# Learned estimates of DFT results for known or invented materials

Q: What does ML-r²SCAN give for Zr<sub>3</sub>Sc<sub>5</sub> in Cmcm (remark: probably metallic, and in good metals electrons carry most of the heat)?
A: The minimal lattice thermal conductivity (k<sub>min</sub>) is 0.74 W/mK.

Q: What does ML-r2SCAN+rVV10 give for ScTeCl in Pnn2?
A: The minimal lattice thermal conductivity (k<sub>min</sub>) is 0.44 W/mK.

Q: What does ML-r²SCAN give for Sc4NSe3 in Cmmm (remark: probably metallic, and in good metals electrons carry most of the heat)?
A: The minimal lattice thermal conductivity (k<sub>min</sub>) is 1.1 W/mK.

Task: estimate the ML-r²SCAN result for ThZr<sub>3</sub>Si<sub>2</sub>Os<sub>8</sub>Pt<sub>6</sub> in P2<sub>1</sub>/c (remark: probably metallic, and in good metals electrons carry most of the heat).
Answer: minimal lattice thermal conductivity (k<sub>min</sub>) 0.9 W/mK

Q: What does ML-r2SCAN+rVV10 give for GaLaCa<sub>2</sub>Se<sub>5</sub> in Cmc2<sub>1</sub>?
A: The minimal lattice thermal conductivity (k<sub>min</sub>) is 0.52 W/mK.

Task: estimate the ML-r2SCAN+rVV10 result for ordered Na<sub>3</sub>Ta<sub>0.5</sub>Nb<sub>0.5</sub>S<sub>4</sub> in P-4m2.
Answer: minimal lattice thermal conductivity (k<sub>min</sub>) 0.50 W/mK

Task: estimate the ML-r2SCAN+rVV10 result for Na2O in Fm-3m.
Answer: minimal lattice thermal conductivity (k<sub>min</sub>) 1.3 W/mK

Q: What does ML-r²SCAN give for LaYPd2Si2 in P-3m1 (remark: probably metallic, and in good metals electrons carry most of the heat)?
A: The minimal lattice thermal conductivity (k<sub>min</sub>) is 0.70 W/mK.